Estimates from a network trained on simulations for materials that may not exist (not first-principles results)

With ML-DFT-r2SCAN, we obtain for Ni6Zn5Al (space group C2/m) a reflectance at the dip of 33.0 %.
Calculations on Ir2Ni2Y2As3 (space group I-4m2, No. 119) with ML-DFT-r2SCAN yield a reflectance at the dip of 41.5 %.